* P-3m1 MgCl2(0001) on Fm-3m CaF2(110), fit 3: ML-r2SCAN+rVV10 with HSE06 band edges conduction band lineup (MgCl2 measured from CaF2) -2.73 eV
* Se(10-10)/hexagonal MoS2(0001) heterojunction: ML-r2SCAN+rVV10 with HSE06 band edges conduction band lineup (Se measured from MoS2) 0.38 eV
* Te(10-10)/AgScO2(0001) heterojunction: ML-r2SCAN+rVV10 with HSE06 band edges conduction band lineup (Te measured from AgScO2) -2.39 eV
* Ba2ZrS4(001)/FeS2(100) heterojunction: ML-r2SCAN+rVV10 with HSE06 band edges conduction band lineup (Ba2ZrS4 measured from FeS2) -0.65 eV
* GaP(110)/MgAl2O4(100) heterojunction: ML-r2SCAN+rVV10 with HSE06 band edges conduction band lineup (GaP measured from MgAl2O4) -1.63 eV
* Ca3VN3(001)/CuBS2(101) heterojunction: ML-r2SCAN+rVV10 with HSE06 band edges conduction band lineup (Ca3VN3 measured from CuBS2) -0.48 eV
* CuSbS2(001)/Na2PtO2(001) heterojunction: ML-r2SCAN+rVV10 with HSE06 band edges conduction band lineup (CuSbS2 measured from Na2PtO2) -1.99 eV
* 4H SiC(10-10)/SiO2(100) (I-42d) heterojunction: ML-r2SCAN+rVV10 with HSE06 band edges conduction band lineup (SiC measured from SiO2) -1.62 eV
* CsBr(110)/CuAlTe2(101) heterojunction: ML-r2SCAN+rVV10 with HSE06 band edges conduction band lineup (CsBr measured from CuAlTe2) 1.36 eV
* SrGa4O7(110)/GaSb(100) heterojunction: ML-r2SCAN+rVV10 with HSE06 band edges conduction band lineup (SrGa4O7 measured from GaSb) 0.08 eV
* MoO3(100)/GeAsSe(001) heterojunction: ML-r2SCAN+rVV10 with HSE06 band edges conduction band lineup (MoO3 measured from GeAsSe) -1.46 eV
* LaVO4(011)/Cu2O(110) heterojunction, fit 2: ML-r2SCAN+rVV10 with HSE06 band edges conduction band lineup (LaVO4 measured from Cu2O) -0.09 eV
* KErS2(10-14)/CuGaSe2(101) heterojunction: ML-r2SCAN+rVV10 with HSE06 band edges (remark: 4f levels left out) conduction band lineup (KErS2 measured from CuGaSe2) 1.00 eV
* Pnma GdAlO3(001) on Pm-3m KNiF3(100): ML-r2SCAN+rVV10 with HSE06 band edges (remark: 4f levels left out) conduction band lineup (GdAlO3 measured from KNiF3) 2.09 eV
* R-3 La4Ti3O12(10-14) on Fm-3m SrSe(100): ML-r2SCAN+rVV10 with HSE06 band edges conduction band lineup (La4Ti3O12 measured from SrSe) -0.37 eV
* I41/a ZrGeO4(001) on P4/nmm BaZrN2(001): ML-r2SCAN+rVV10 with HSE06 band edges conduction band lineup (ZrGeO4 measured from BaZrN2) -0.48 eV
* Pnma YCuS2(100) on P3121 Se(10-10): ML-r2SCAN+rVV10 with HSE06 band edges conduction band lineup (YCuS2 measured from Se) 0.86 eV
* Immm LiC(101) on Pa-3 PtP2(110): ML-r2SCAN+rVV10 with HSE06 band edges conduction band lineup (LiC measured from PtP2) 0.19 eV
* Bi2In4S9(001)/AgGaS2(101) heterojunction: ML-r2SCAN+rVV10 with HSE06 band edges conduction band lineup (Bi2In4S9 measured from AgGaS2) -0.44 eV
* RbLaO2(0001)/SiGe(110) heterojunction: ML-r2SCAN+rVV10 with HSE06 band edges conduction band lineup (RbLaO2 measured from SiGe) 3.29 eV
* YPO4(100)/Si2CN4(100) heterojunction: ML-r2SCAN+rVV10 with HSE06 band edges conduction band lineup (YPO4 measured from Si2CN4) 0.31 eV
* monoclinic ZrO2(110)/K2S(110) heterojunction: ML-r2SCAN+rVV10 with HSE06 band edges conduction band lineup (ZrO2 measured from K2S) 0.39 eV
* AlN(11-20)/cubic CdS(110) heterojunction: ML-r2SCAN+rVV10 with HSE06 band edges conduction band lineup (AlN measured from CdS) 2.81 eV
* KMgF3(100)/SnO2(100) heterojunction: ML-r2SCAN+rVV10 with HSE06 band edges conduction band lineup (KMgF3 measured from SnO2) 5.35 eV
* ScBO3(10-14)/BaSnO3(100) heterojunction: ML-r2SCAN+rVV10 with HSE06 band edges conduction band lineup (ScBO3 measured from BaSnO3) 3.25 eV
* ErNiSb(110)/KBr(110) heterojunction: ML-r2SCAN+rVV10 with HSE06 band edges (remark: 4f levels left out) conduction band lineup (ErNiSb measured from KBr) -0.56 eV
* F-43m ScPtSb(110) on Pnna SnWO4(100): ML-r2SCAN+rVV10 with HSE06 band edges conduction band lineup (ScPtSb measured from SnWO4) 0.73 eV
* FeAs2(101)/Cs2ZrCl6(110) heterojunction, fit 2: ML-r2SCAN+rVV10 with HSE06 band edges conduction band lineup (FeAs2 measured from Cs2ZrCl6) -0.28 eV
* CaGe2O5(100)/SrS2(100) heterojunction: ML-r2SCAN+rVV10 with HSE06 band edges conduction band lineup (CaGe2O5 measured from SrS2) -1.29 eV
* LaN(100)/SnSe(010) (Cmcm) heterojunction, fit 2: ML-r2SCAN+rVV10 with HSE06 band edges conduction band lineup (LaN measured from SnSe) -0.30 eV
* AgGaSe2(110)/TiO2(101) (P42/mnm) heterojunction, fit 2: ML-r2SCAN+rVV10 with HSE06 band edges conduction band lineup (AgGaSe2 measured from TiO2) 0.07 eV
* F-43m ZnS(110) on F-43m CdSe(110): ML-r2SCAN+rVV10 with HSE06 band edges conduction band lineup (ZnS measured from CdSe) 1.57 eV